Machine-learning estimates, not calculations

We ran ML-r2SCAN+rVV10 on a hexagonal TaS₂ (0001)/hexagonal ZnO (0001)A stack (remark: this method failed a lab check: work of separation) and found that its work of separation is 1.3 J/m².
We ran ML-r2SCAN+rVV10 on Fddd TiGe2(010) on Fm-3m CsF(100) (remark: this method failed a lab check: work of separation) and found that its work of separation is 0.3 J/m².
We ran ML-r2SCAN+rVV10 on Pm-3m CoGa(110) on I-42d SiO2(110) (remark: this method failed a lab check: work of separation) and found that its work of separation is 1.2 J/m².
We ran ML-r2SCAN+rVV10 on In(101) on V-ended V2AlC(0001) (211 MAX structure) (remark: this method has passed no lab check, and failed one on pairs that react) and found that its work of separation is 3.1 J/m².
When Fm-3m K2O(110) on F-43m InSb(100) is calculated with ML-r2SCAN+rVV10, the work of separation is 1.1 J/m².
When a cubic LaH₂ (110)/hexagonal WC (101̄0) stack is calculated with ML-r2SCAN+rVV10, the work of separation is 2.4 J/m².
We ran ML-r2SCAN+rVV10 on Ni (111) in contact with LiCl (110) (remark: this method failed a lab check: a work of adhesion's change between two substrates) and found that its work of separation is 0.7 J/m².
We ran ML-r2SCAN+rVV10 on Sr (001) in contact with C54-type TiSi₂ (001) (remark: this method has passed no lab check, and failed one on pairs that react) and found that its work of separation is 1.4 J/m².
When a cubic TiPtGe (110)/hexagonal CaIn₂P₂ (101̄0) stack is calculated with ML-r2SCAN+rVV10, the work of separation is 1.7 J/m².
When Cmcm TiSi2(021) on Pnma MoO3(100) is calculated with ML-r2SCAN+rVV10 (remark: this method failed a lab check: work of separation), the work of separation is 1.7 J/m².
We ran ML-r2SCAN+rVV10 on a tetragonal TiAl₃ (112)/monoclinic Hf₂Te (100) stack and found that its work of separation is 2.1 J/m².
We ran ML-r2SCAN+rVV10 on a tetragonal Mo₂B (001)/cubic MgAu (110) stack and found that its work of separation is 3 J/m².
When a tetragonal CsAuCl₃ (112)/cubic LaAlO₃ (110) stack is calculated with ML-r2SCAN+rVV10, the work of separation is 0.6 J/m².
When a MgCu2-type NdPt₂ (100)/antifluorite Rh₂P (100) stack is calculated with ML-r2SCAN+rVV10, the work of separation is 3.9 J/m².
When a cubic ZrN (100)/orthorhombic SrHfO₃ (001) stack is calculated with ML-r2SCAN+rVV10 (remark: this method failed a lab check: work of separation), the work of separation is 1.8 J/m².
When Au (111) in contact with ZrSi (111) is calculated with ML-r2SCAN+rVV10 (remark: this method has passed no lab check, and failed one on pairs that react), the work of separation is 2.8 J/m².
We ran ML-r2SCAN+rVV10 on I4/mcm Ta2Ni(110) on Fm-3m Ni(100) and found that its work of separation is 5.5 J/m².
When a hexagonal LiPd (101̄0)/hexagonal MnTe (101̄0) stack is calculated with ML-r2SCAN+rVV10 (remark: this method failed a lab check: work of separation), the work of separation is 1.7 J/m².
When Cr (110) in contact with Li₃PO₄ (010) is calculated with ML-r2SCAN+rVV10 (remark: this method failed a lab check: a work of adhesion's change between two substrates), the work of separation is 1 J/m².
We ran ML-r2SCAN+rVV10 on an orthorhombic Sr₂Ta₂O₇ (010)/orthorhombic Sb₂Se₃ (100) stack and found that its work of separation is 0.3 J/m².
When an antifluorite Na₂O (111)/trigonal SnSe₂ (0001) stack is calculated with ML-r2SCAN+rVV10, the work of separation is 0.4 J/m².
We ran ML-r2SCAN+rVV10 on a cubic Co₂MnSi (110)/tetragonal BaTiO₃ (110) stack (remark: this method failed a lab check: work of separation) and found that its work of separation is 1.4 J/m².
When a monoclinic TiS₃ (001)/rhombohedral AlF₃ (011̄2) stack is calculated with ML-r2SCAN+rVV10, the work of separation is 0.2 J/m².
We ran ML-r2SCAN+rVV10 on a body-centered cubic Nb (110)/CsCl-type TbMg (111) stack and found that its work of separation is 2.6 J/m².
When a CsCl-type TbMg (111)/WC-type ZrTe (101̄0) stack is calculated with ML-r2SCAN+rVV10, the work of separation is 1.7 J/m².
We ran ML-r2SCAN+rVV10 on a tetragonal HfH₂ (112)/SiO₂ (101) (P4₁2₁2) stack (remark: this method failed a lab check: work of separation) and found that its work of separation is 2.5 J/m².
We ran ML-r2SCAN+rVV10 on a cubic BaF₂ (111)/low-temperature CrI₃ (0001) stack and found that its work of separation is 0.2 J/m².
We ran ML-r2SCAN+rVV10 on a rhombohedral Tl₂O (0001)/rhombohedral KDyS₂ (101̄4) stack and found that its work of separation is 0.4 J/m².
We ran ML-r2SCAN+rVV10 on a 3C-Ag (110)/monoclinic ZrTe₃ (001) stack and found that its work of separation is 1.1 J/m².
We ran ML-r2SCAN+rVV10 on an orthorhombic LaAsTe (101)/hexagonal SrAs (101̄0) stack and found that its work of separation is 0.9 J/m².
We ran ML-r2SCAN+rVV10 on P63/mmc Co(10-11) on P6222 NbSi2(10-10) and found that its work of separation is 4.1 J/m².
We ran ML-r2SCAN+rVV10 on a monoclinic NbAs₂ (001)/monoclinic Pt₅Se₄ (001) stack and found that its work of separation is 2.3 J/m².